These calculated values have been blurred a little, so none is exact

formula, space group, system, theory, remark, result
beta-silicon carbide, -, B_Si–V_Si, approximate hybrid DFT (HSE06), B_Si–v_Si can rearrange into a lower defect; v_Si can rearrange into a lower defect, pairing energy (positive if bound) for (B_Si–V_Si)^{-2} formed from B_Si^{-1} + V_Si^{-1} -0.54 eV
diamond (carbon), -, As_C–S_C, approximate hybrid DFT (HSE06), As_C–S_C(+1) has rearranged away from the named sites; the host may rearrange around As_C–S_C(+1), pairing energy (positive if bound) for (As_C–S_C)^{+1} formed from As_C^{+1} + S_C^{0} 0.17 eV
baddeleyite-type hafnium oxide, -, Ba_Hf–Sn_Hf, approximate hybrid DFT (HSE06), some electrons of Ba_Hf–Sn_Hf(-4) may be the host's own; the host may rearrange around Ba_Hf–Sn_Hf(-4), pairing energy (positive if bound) for (Ba_Hf–Sn_Hf)^{-4} formed from Ba_Hf^{-2} + Sn_Hf^{-2} -0.75 eV
zinc-blende ZnSe, F-43m, N on Se's site next to a vacancy of Zn, approximate hybrid DFT (HSE06), N_Se–v_Zn can rearrange into a lower defect, pairing energy (positive if bound) for (N_Se–V_Zn)^{-3} formed from N_Se^{-1} + V_Zn^{-2} -1.2 eV
zinc-blende CdTe, F-43m, Na on Cd's site next to a vacancy of Cd, approximate hybrid DFT (HSE06), -, pairing energy (positive if bound) for (Na_Cd–V_Cd)^{0} formed from Na_Cd^{-1} + V_Cd^{0} + h⁺ 0.8 eV
wurtzite ZnO, P63mc, Na on Zn's site next to interstitial Li, approximate hybrid DFT (HSE06), a level of Na_Zn may be missing, pairing energy (positive if bound) for (Na_Zn–Li_i)^{0} formed from Na_Zn^{-1} + Li_i^{+1} 0.65 eV
low quartz (silica), -, N_O–Na_i, approximate hybrid DFT (HSE06), -, pairing energy (positive if bound) for (N_O–Na_i)^{+1} formed from N_O^{0} + Na_i^{+1} 0.39 eV
beta-Ga2O3, C2/m, Hf on Ga's site next to interstitial O, approximate hybrid DFT (HSE06), -, pairing energy (positive if bound) for Fermi level at the host's own trapped hole's level -0.2 eV
alpha-Al2O3, R-3c, C on Al's site next to N on O's site, approximate hybrid DFT (HSE06), -, pairing energy (positive if bound) for (C_Al–N_O)^{-2} formed from C_Al^{-1} + N_O^{-1} 1.82 eV
HfSiO4, I41/amd, Si on Hf's site next to a vacancy of O, approximate hybrid DFT (HSE06), -, pairing energy (positive if bound) for (Si_Hf–V_O)^{-2} formed from Si_Hf^{-2} + V_O^{0} 0.65 eV
silicon (Si), -, C_Si–C_Si, approximate hybrid DFT (HSE06), -, pairing energy (positive if bound) for (C_Si–C_Si)^{-1} formed from C_Si^{0} + C_Si^{0} + e⁻ -0.91 eV
germanium (Ge), -, Sn_Ge–Li_i, approximate hybrid DFT (HSE06), -, pairing energy (positive if bound) for Fermi energy at mid-gap 0.34 eV
gallium nitride (GaN), -, Al_Ga–F_N, approximate hybrid DFT (HSE06), -, pairing energy (positive if bound) for neutral defects -0.04 eV
zinc-blende boron nitride, -, C_N–Si_B, approximate hybrid DFT (HSE06), -, pairing energy (positive if bound) for Fermi energy at the conduction band edge 0.94 eV
aluminum nitride (AlN), -, Ga_Al–N_i, approximate hybrid DFT (HSE06), -, pairing energy (positive if bound) for (Ga_Al–N_i)^{+3} formed from Ga_Al^{0} + N_i^{+3} 0.1 eV
2H-tungsten diselenide, P63/mmc, V_Se–H_i, approximate hybrid DFT (HSE06), -, pairing energy (positive if bound) for neutral defects 1.7 eV